Estimates, from a fitted model

# ML-estimated Debye temperature [K]; ML-estimated formation enthalpy [eV/atom]; ML-estimated bulk modulus [GPa]; ML-estimated volume per atom [Å³]
As2Pt2Sc (No. 139): 220 -0.78 137 17.10
DyGe2Ir2: 260 -0.8 163 17.31
SrAl2Ir: 250 -0.68 76 20.8
Sn0.9Pd0.1: 180 -0.19 57 25.5
LaPt2Sb2: 200 -1.0 111 22.2
KTe2: 140 -0.62 15.4 37.9
ClFeSe: 220 -0.72 27.8 21.0
Mn7Se14Ta3: 210 -0.9 45.2 21.9
LaNi2P0.44Ge1.56: 330 -0.78 115 16.82
Mg0.75Hg0.25Cd4Se5: 180 -0.79 52 27.7
NdB4Fe4: 560 -0.40 191 10.70
HoSi3Ni: 430 -0.67 118 16.22
EuP2Pd3: 230 -0.9 113 16.90
B6Os3Pr2: 400 -0.52 214 12.78
ErZnAg: 220 -0.36 78 20.6
LaPt1.3Si0.7 (No. 109): 210 -1.2 126 21.6
Bi5Pr3Ti: 170 -0.9 64 28.4
Nb2O9Sr3Zn: 400 -3.0 146 12.86
V0.72Mo0.08CoSb: 360 -0.24 127 16.64
PrPt0.88Zn1.12: 190 -0.8 88 20.9
S4Tl2Zn3: 210 -0.74 39.8 22.5
LuPd0.15Cu0.85As2: 240 -0.8 94 18.20
CeCrAsO (P4/nmm): 280 -2.0 83 17.64
CaNi4Pr: 290 -0.30 103 16.03
YAl5Si (P4/mmm): 450 -0.32 79 18.41
FePd2Sn: 230 -0.40 146 15.48
Sb4Zr7: 250 -0.8 105 22.3
Al1.01Mg0.0148Co0.4802Ni0.495: 540 -0.60 165 12.02
TaMoF4: 280 -2.4 85 13.75
Mo2Al: 500 -0.20 208 15.17
Mo6Ni6O: 460 -0.23 281 12.64
Fe7Ga3Nd14Ni20: 230 -0.32 92 17.49